Values estimated by a neural network.

ML-DD-RSH-CAM run on tellurium (R-3, no. 148), substitutional N impurity (remark: further charges may be stable) finished: acceptor level (0/-1) above E_v = 0.00 eV
ML-r²SCAN with HSE06 band edges run on dysprosium iodate (P21/c, no. 14), Dy-site Fe (remark: further charges may be stable; 4f levels left out) finished: acceptor level (0/-1) above E_v = 2.39 eV
ML-r²SCAN+rVV10 with HSE06 band edges run on Li4CuGaSe4 (P21/m, no. 11), Se-on-Ga antisite defect (remark: further charges may be stable) finished: acceptor level (0/-1) above E_v = 0.96 eV
ML-DD-RSH-CAM run on AgCd2InS4 (I-42m, no. 121), S-site N (remark: further charges may be stable) finished: acceptor level (0/-1) above E_v = 1.12 eV
ML-HSE run on Ag2AlBTe4 (I-4, no. 82), vacant Te site (remark: further charges may be stable) finished: acceptor level (0/-1) above E_v = 1.02 eV
ML-HSE run on NaYZrS4 (P2/m, no. 10), Zr-site Li (remark: further charges may be stable) finished: acceptor level (0/-1) above E_v = 0.39 eV
ML-HSE run on YPdSb (F-43m, no. 216), Sb-site N (remark: further charges may be stable) finished: acceptor level (0/-1) above E_v = 0.10 eV
ML-r²SCAN with HSE06 band edges run on Ag3PSe4 (Pmn21, no. 31), Se-site N (remark: further charges may be stable) finished: acceptor level (0/-1) above E_v = 0.14 eV
ML-r²SCAN with HSE06 band edges run on Mg4ZnO5 (C2/m), Li on Mg's site (remark: further charges may be stable) finished: acceptor level (0/-1) above E_v = 0.99 eV
ML-HSE run on Ga6Te7 (P21/m, no. 11), Te-site Sb (remark: further charges may be stable) finished: acceptor level (0/-1) above E_v = 0.01 eV
ML-HSE run on ordered W0.5Mo0.5S2 (Cmm2, no. 35), W-site Ni (remark: further charges may be stable) finished: acceptor level (0/-1) above E_v = 0.57 eV
ML-HSE run on MgGaF5 (C2221, no. 20), Mg-site Co (remark: further charges may be stable) finished: acceptor level (0/-1) above E_v = 7.06 eV